Surrogate-model predictions

ML-HSE06 predicts that Al on Si's site next to Ga on Si's site in c-Si has a binding energy (attraction positive) for Al_Si(-1) + Ga_Si(-1) + h⁺ → Al_Si–Ga_Si(-1) of 0.19 eV.
ML-predicted HSE06 predicts that an extra Ni atom between lattice sites next to substitutional Br on the S site in 2H-MoS2 (P63/mmc) has a binding energy (attraction positive) for Br_S(+1) + Ni_i(+1) → Br_S–Ni_i(+2) of -0.56 eV.
ML-r2SCAN predicts that Zr migration by the interstitial mechanism in GaAs (F-43m) (zinc-blende, charge 0) has a migration barrier of 1.72 eV.
surrogate HSE06 gives Co at an interstitial site with an extra Cr atom between lattice sites as its nearest neighbour in wurtzite GaN (remark: shallow levels aren't counted) a transition level above valence band (+5/+4) of 0.16 eV.
ML-predicted HSE06 predicts that Ti at a Hf site beside a Nb_Hf substitution in monoclinic HfO2 (P21/c) (remark: shallow levels aren't counted) has a +1/0 charge-state transition energy above the VBM of 3.48 eV.
ML-estimated HSE06 gives a single As atom replacing O as a nearest neighbour of Sn substituting for Hf in zircon-type HfSiO4 (remark: shallow levels aren't counted) a location of ε(0/-1) above the valence band edge of 2.92 eV.
ML-estimated HSE06 gives a complex of substitutional Co on the Si sublattice and a F interstitial in SiGe, ordered as zinc blende (the real alloy is random) (remark: shallow levels aren't counted) a +1/0 thermodynamic level (from VBM) of 0.1 eV.
estimated HSE06 gives C at a site normally held by N in the first coordination shell of the Sn_Al substitutional defect in wurtzite AlN (P63mc) (remark: shallow levels aren't counted) a thermodynamic +1/0 level above the valence band of 0.91 eV.
ML-HSE06 gives the Zr-on-B substitution paired with the Be-on-B substitution at nearest-neighbour distance in bulk hexagonal BN (remark: shallow levels aren't counted) a E(0/-1) − E_VBM of 4.64 eV.
estimated HSE06 predicts that Ti on Ga's site next to interstitial Na in InGaZnO4 (P2/m) (an ordered alloy) has an association energy for Ti_Ga(+1) + Na_i(+1) → Ti_Ga–Na_i(+2) of -0.28 eV.
estimated HSE06 gives the Ba-on-Zr substitution with Ge at a site normally held by Hf as its nearest neighbour in Hf0.5Zr0.5O2 in hafnia's polar orthorhombic form, with Hf and Zr in alternate (001) planes a binding energy associated with Ba_Zr(0) + Ge_Hf(0) → Ba_Zr–Ge_Hf(0) of 1.27 eV.
ML-HSE06 gives substitutional Zn on the Ge site adjacent to the Si-on-Ge substitution in α-Ge a binding energy (positive if they attract) (Si_Ge(0) + Zn_Ge(-2) → Si_Ge–Zn_Ge(-2)) of -0.05 eV.